crystal	symmetry	functional	birefringence at 589 nm
Mg1 Pd2 Sb2 Ti1	I$\bar{4}$2d	ML-r2SCAN shifted to the HSE06 gap	0.203
H34 N6 P38	C2/m	ML-r2SCAN+rVV10 shifted to the HSE06 gap	0.30
La12 S14 Sn5 Te14	C2/c	ML-r2SCAN+rVV10 shifted to the HSE06 gap	0.242
KNa4NbO5	P-1	ML-r2SCAN shifted to the HSE06 gap	0.034
Cl2 O6 Se2 Zn3	C2	ML-r2SCAN shifted to the HSE06 gap	0.096
BiPaSe4	P2/m	ML-r2SCAN+rVV10 shifted to the HSE06 gap	0.72
As4 Be2 Mg1 O17 Si1 Te1	P$\bar{1}$	ML-r2SCAN+rVV10 shifted to the HSE06 gap	0.075
Cl3 Co1 H4 Se1 Sr9	P$\bar{1}$	ML-r2SCAN+rVV10 shifted to the HSE06 gap	0.30
K1 Mn1 O14 Se2 U3	R$\bar{3}$m	ML-r2SCAN shifted to the HSE06 gap	0.102
Br2 Cl1 P1	P3m1	ML-r2SCAN+rVV10 shifted to the HSE06 gap	0.245
Br3 F3 H3 Np2 U1	Cmc2$_{1}$	ML-r2SCAN+rVV10 shifted to the HSE06 gap	0.168
Ag1 O2 Y1	I4$_{1}$md	ML-r2SCAN shifted to the HSE06 gap with spin–orbit coupling	0.049
K3 Li1 Na4 O12 Ti4	P2$_{1}$	ML-r2SCAN shifted to the HSE06 gap	0.052
Fe1 Nb1 O6 W1	P4$_{2}$nm	ML-r2SCAN+U shifted to the HSE06 gap	0.245
Ca10ZrAlN9	C2/c	ML-r2SCAN shifted to the HSE06 gap	0.080
Cr2 Cs2 O8 Pb1	R$\bar{3}$m	ML-r2SCAN shifted to the HSE06 gap	0.042